Estimates for ideal, clean interfaces

We ran ML-r²SCAN+rVV10 on the TiSe(10-10) (P6_3/mmc)/TiSi(110) (Pnma) interface and found that its work of interfacial separation is 1.5 J m⁻².
When Pnma HfSi(001) on P4/mbm Hf3Si2(110) is calculated with ML-r²SCAN+rVV10, the work of interfacial separation is 3.47 J m⁻².
When the NdCd(110) (Pm-3m)/FePt(100) (P4/mmm) interface is calculated with ML-r²SCAN+rVV10, the work of interfacial separation is 3.78 J m⁻².
We ran ML-r²SCAN+rVV10 on P41212 SiO2(101) on Pnma LaBO3(100) and found that its work of interfacial separation is 2.77 J m⁻².
When the CuAlS2(101) (I-42d)/BeO(10-10) (P6_3mc) interface is calculated with ML-r²SCAN+rVV10, the work of interfacial separation is 0.47 J m⁻².
When the YF3(010) (Pnma)/CaF2(110) (Fm-3m) interface is calculated with ML-r²SCAN+rVV10, the work of interfacial separation is 0.54 J m⁻².
We ran ML-r²SCAN+rVV10 on the V3Si(100) (Pm-3n)/ScPdSb(110) (F-43m) interface (remark: this method failed a lab check: work of separation) and found that its work of interfacial separation is 2.58 J m⁻².
We ran ML-r²SCAN+rVV10 on the AgScO2(0001) (R-3m)/SrCN2(01-12) (R-3m) interface and found that its work of interfacial separation is 1.04 J m⁻².
When the ZrNi3(10-10) (P6_3/mmc)/Mg2Si(111) (Fm-3m) interface is calculated with ML-r²SCAN+rVV10 (remark: this method failed a lab check: work of separation), the work of interfacial separation is 2.31 J m⁻².
When the NiAl(110) (Pm-3m)/LuIr2(110) (Fd-3m) interface is calculated with ML-r²SCAN+rVV10, the work of interfacial separation is 3.58 J m⁻².
We ran ML-r²SCAN+rVV10 on the Ir(100) (Fm-3m)/Ca3SnO(100) (Pm-3m) interface (remark: this method failed a lab check: work of separation) and found that its work of interfacial separation is 1.73 J m⁻².
When R-3m RbLuO2(0001) on Pm-3m CsPbBr3(110) is calculated with ML-r²SCAN+rVV10, the work of interfacial separation is 0.24 J m⁻².
When the Sr3V2O8(0001) (R-3m)/MgO2H2(0001) (P-3m1) interface is calculated with ML-r²SCAN+rVV10, the work of interfacial separation is 1.03 J m⁻².
When the YCu5(10-10) (P6/mmm)/NbB(001) (Cmcm) interface is calculated with ML-r²SCAN+rVV10, the work of interfacial separation is 3.51 J m⁻².
We ran ML-r²SCAN+rVV10 on Fd-3m HfMo2(111) on P63/mmc Zn(10-10) and found that its work of interfacial separation is 3.67 J m⁻².
We ran ML-r²SCAN+rVV10 on P6/mmm YGa2(10-11) on P-62m Pt2Ge(10-11) and found that its work of interfacial separation is 3.01 J m⁻².